# Predictions of a model fitted to DFT for materials that may not exist

compound; symmetry; theory; electronic DOS at the Fermi energy [per eV per atom]
La5Ag2Si2; Cmce; ML-r2SCAN; 0.96
Hg2RuIn2; Ibam; ML-r2SCAN; 0.372